Estimates, from a fitted model

compound | ML-estimated total thermal conductivity [W/(m K)]
ZrPbO4 = 4.9
Ni0.4Sb2Au0.6 = 21
Na2Sr0.01S0.99 = 6.6
EuI3 = 1.0
Ru0.97Pr0.03S1.9 = 16
TlLiS = 1.0
GdInS3 = 1.1
monoclinic LiGd(WO4)2 (No. 15) = 3.0
ZrNiP = 11
Rb2CoSe2 = 1.2
CoS3 = 8
CeOSbS2 = 0.9
Li2TbScCuF10 = 2.1
Al3Fe2La3O12 = 4.2
CaGa2Sb2 = 3.5
Ho1.3O7Sc0.7Si2 = 4.3
AgAsAu2 = 15
Li0.1Ag0.9Cl = 0.37
CrAs0.95P0.05 = 3.7
Dy2GeSO4 = 2.0
Gd2CrF9 = 2.2
AgBiSeCl2 = 0.41
MnSnP2 = 9
In1.96Sn0.04Te3 = 0.9
Er0.8Tm0.2S = 24
Mn3Si1.8Ge0.2Te6 = 1.4
Ba2P7Co12 = 3.1
Na6Hf3Ag4Te5O24 = 1.4
Al3Te2Se2 = 2.0
Zn2Ge = 21
Cu3SbTe0.44S3.56 = 1.5
In0.92Fe0.08N = 20